According to ML-r2SCAN+rVV10, La4Ni3Bi8 (space group P-4m2) has a resistivity times mean free path of 19.8 ×10⁻¹⁶ Ω m².
At the ML-DFT-r2SCAN level, orthorhombic Hg2Ge2RhF15 (space group Amm2) shows a reflectance below the gap of 0.0601.
According to ML-DFT-r2SCAN, Ca2Rh4N3Sn (space group P-4m2) has a sunlight absorbed by an opaque piece of 42.6 %.
According to ML-r2SCAN+rVV10, Tl2MgBr4 (space group Pbam) has a Debye temperature of the mean phonon frequency of 181 K.